Surrogate-model predictions

crystal  functional  remark  work of separation [J/m²]
SrGa4(112)/NbO(100)  estimated r2SCAN+rVV10  -  2.66
R-3m CuRhO2(01-12) on P42/ncm AuBr(001)  estimated r2SCAN+rVV10  -  0.47
NbO(100)/BaMoO3(100)  estimated r2SCAN+rVV10  -  4.7
Pm-3m ScPd3(100) on Pmc21 AlInN2(010) [wurtzite (10-10)]  estimated r2SCAN+rVV10  this method failed a lab check: work of separation  2.89
Fm-3m Co2MnAl(100) on P63/mmc Zr(0001)  estimated r2SCAN+rVV10  -  4.46
Zr2Se(010)/Zn(0001)  estimated r2SCAN+rVV10  -  2.13
Ta3Al2C(110)/ZrTe2(0001)  estimated r2SCAN+rVV10  -  1.17
SrMg(111)/Cu3Ge(100)  estimated r2SCAN+rVV10  -  1.83
TaIr3(100)/NbSi2(10-10)  estimated r2SCAN+rVV10  -  5.41
TaMoN(001)/BeS(100)  estimated r2SCAN+rVV10  this method failed a lab check: work of separation  1.37
I4/mmm WSi2(001) on Pm-3m CuAu3(110)  estimated r2SCAN+rVV10  -  2.86
YPd3(111)/BaSnO3(100)  estimated r2SCAN+rVV10  this method failed a lab check: work of separation  2.14